Surrogate-model predictions

ML-estimated HSE06 predicts that N$_{i}$-Va$_{O}$ in monoclinic HfO$_{2}$ [P2$_{1}$/c] has an E$_{bind}$ for Fermi level at the host's own trapped hole's level (positive = bound) of -0.52 eV.
surrogate HSE06 gives Zn$_{Si}$-P$_{O}$ in alpha-quartz SiO$_{2}$ [P3$_{2}$21] (remark: shallow levels aren't counted) a (1-/2-) double acceptor level above the valence band of 5.47 eV.
surrogate HSE06 gives S on Si's site next to Ta on Si's site in 4H-SiC [P63mc] (remark: shallow levels aren't counted) a (2+/1+) double donor level above the valence band of 1.5 eV.
ML-HSE06 gives Ti on Ga's site next to interstitial Li in β-Ga2O3 [C2/m] an E$_{bind}$ for Ti$_{Ga}^{0}$ + Li$_{i}^{1+}$ ⇌ (Ti$_{Ga}$-Li$_{i}$)$^{1+}$ (positive = bound) of 0.03 eV.
ML-HSE06 predicts that La on Zr's site next to interstitial Cr in HfZrO4 [Pc] (an ordered alloy) (remark: shallow levels aren't counted) has a (0/1-) acceptor level above the valence band of 3.9 eV.
ML-HSE06 gives diffusion of interstitial Si in monoclinic ZrO$_{2}$ (q = +2) a migration barrier of 2.63 eV.
ML-predicted HSE06 gives O$_{i}$-Nb$_{In}$ in c-In$_{2}$O$_{3}$ (remark: shallow levels aren't counted) a (2+/0) transition level above the valence band of 1.63 eV.
surrogate HSE06 gives P$_{Si}$-C$_{Si}$ in c-Si an E$_{bind}$ for neutral defects (positive = bound) of -0.09 eV.
ML-HSE06 gives Ta$_{Al}$-La$_{Al}$ in wurtzite AlN an E$_{bind}$ for La$_{Al}^{0}$ + Ta$_{Al}^{1-}$ ⇌ (La$_{Al}$-Ta$_{Al}$)$^{1-}$ (positive = bound) of 0.59 eV.
estimated HSE06 gives Li on Ga's site next to Sc on Ga's site in zinc-blende GaSb [F-43m] an E$_{bind}$ for Li$_{Ga}^{2-}$ + Sc$_{Ga}^{0}$ + h⁺ ⇌ (Li$_{Ga}$-Sc$_{Ga}$)$^{1-}$ (positive = bound) of 0.11 eV.
ML-estimated HSE06 gives Na$_{i}$-Cl$_{N}$ in wurtzite GaN (remark: shallow levels aren't counted) a (3+/1+) transition level above the valence band of 2.54 eV.
ML-predicted r2SCAN gives diffusion of interstitial Au in zinc-blende AlAs (q = +1) a migration barrier of 0.46 eV.